# Learned estimates of DFT results for materials that may not exist (not calculations)

Compound	Space group	Case	Functional	Electron work function [eV]
Sc₂Ir₅SnCu₂	P4/mbm	(201) facet	ML-r²SCAN	4.47
NiIrCl6	C2	(001) surface	ML-r2SCAN+rVV10	6.80
Nb₄W	C2/c	(113) facet	ML-r2SCAN+rVV10	4.70
MnNi₃Ge₂	P2₁/m	(201) facet	ML-r²SCAN	4.64